Estimated by a model fitted to DFT

Task: estimate the ML-predicted HSE06 result for the Al_In-P_In pair in zinc-blende InP in F-43m.
Answer: binding energy of the pair in charge state 0 0.11 eV